Machine-learning estimates, not calculations

| formula | functional | remark | work of separation [J/m²] |
|---|---|---|---|
| orthorhombic AgCuS(100) covered by orthorhombic YGe(001) | estimated r²SCAN+rVV10 | this method failed a lab check: work of separation | 1.7 |
| cubic Na2Se(111) covered by orthorhombic KO(111) | estimated r²SCAN+rVV10 | - | 0.7 |
| Fm-3m Rh(111) on Cmcm CaAg(010) | estimated r²SCAN+rVV10 | - | 2.8 |
| Pm-3m NbIr3(111) on P6/mmm ScB2(10-11) | estimated r²SCAN+rVV10 | - | 4 |
| Cu(001) on Mo-ended Mo2B(001) (CuAl2 structure) | estimated r²SCAN+rVV10 | this method has passed no lab check, and failed one on pairs that react | 3.9 |
| Im-3m Ir3Ge7(110) on P213 PdGa(110) | estimated r²SCAN+rVV10 | - | 2.5 |
| monoclinic Al2O3(100) covered by L12 Ni3Si(110) | estimated r²SCAN+rVV10 | this method failed a lab check: work of separation | 1.1 |
| rhombohedral Cs2O(10-14) covered by tetragonal Sn(100) | estimated r²SCAN+rVV10 | this method failed a lab check: work of separation | 0.5 |
| cubic HoTe(100) covered by B2 NdCd(100) | estimated r²SCAN+rVV10 | - | 1.3 |
| trigonal AlPO4(0001) covered by D019 Ti3Al(0001) | estimated r²SCAN+rVV10 | this method failed a lab check: work of separation | 2.1 |
| wurtzite-stannite Cu2CdSiSe4(010) covered by tetragonal NbP(001) | estimated r²SCAN+rVV10 | this method failed a lab check: work of separation | 2.2 |
| I4/mcm Ta2Ni(110) on R-3c CaCO3(0001) | estimated r²SCAN+rVV10 | this method failed a lab check: work of separation | 1.4 |
| R-3m KPrS2(0001) on R-3m BaTiF6(11-20) | estimated r²SCAN+rVV10 | - | 0.4 |
| Tl(0001) in contact with K-terminated cubic perovskite-type KMgF3(001) | estimated r²SCAN+rVV10 | this method failed a lab check: a work of adhesion's change between two substrates | 0.2 |
| Co(0001) in contact with thortveitite-type Y2Si2O7(111) | estimated r²SCAN+rVV10 | this method failed a lab check: a work of adhesion's change between two substrates | 0.9 |
| Pm-3m VIr3(110) on Pbcn BiVO4(010) | estimated r²SCAN+rVV10 | this method failed a lab check: work of separation | 1.9 |